Calculated results with some random noise added

Q: What does approximate HSE06 give for the C_O-Sc_Hf pair in HfZrO4 [Pc] (an ordered alloy)?
A: The thermodynamic +1/-1 level above the valence band is 3.46 eV.

Task: estimate the approximate r2SCAN result for mobile interstitial B carrying total charge -1 in MoS2 [P63/mmc] (bulk 2H).
Answer: migration barrier (within the (0 0 1) plane) 0.93 eV

Task: estimate the approximate HSE06 result for the nearest-neighbour configuration of Zn on the Ga sublattice and a single N vacancy in wurtzite GaN.
Answer: binding energy (positive if they attract) (Fermi level at mid-gap) 1.32 eV

Task: estimate the approximate HSE06 result for Al on B's site next to O on N's site in h-BN [P63/mmc] (remark: some electrons of Al_B(-2) may be the host's own).
Answer: complex binding energy with E_F at the conduction band's bottom 2.88 eV